| Formula | Symmetry | System | Functional | Result |
|---|---|---|---|---|
| BaCu | #129 | (001) slab | ML-RPBE | energy of adsorption of OH (GGA-RPBE) -1.7 eV |
| InMoN₂ | #156 | (112̄0) slab | ML-RPBE | hydrogen adsorption energy calculated with the RPBE functional -0.5 eV |